Properties predicted by machine learning for real and hypothetical materials (not simulated directly)

According to ML-r2SCAN+rVV10, TeO2(100) with a PbSe(110) overlayer has an interface dipole of 0.46 eV. According to ML-r2SCAN+rVV10, Cs2SnCl6(110) with a RuAs2(010) overlayer has an interface dipole of 0.25 eV. At the ML-r2SCAN+rVV10 level, ZnSe(110) with a Fe2B(101) overlayer shows an interface dipole of -0.43 eV. At the ML-r2SCAN+rVV10 level, SrAl4O7(001) with a KH(110) overlayer shows an interface dipole of -1.83 eV.